| crystal | space group | functional | saturation magnetization [T] |
|---|---|---|---|
| Li₃MnTeO₆ | C2, #5 | ML-r2SCAN+U | 0.01 |
| KMn₄O₈ | C2/m, #12 | ML-r2SCAN+U | 0.54 |
| Mg₄Co₂TcO₈ | Pmmn, #59 | ML-r2SCAN+U | 0.00 |
| Ti2Mn15Nb3V9P | P4/mmm | ML-r²SCAN | 0.30 |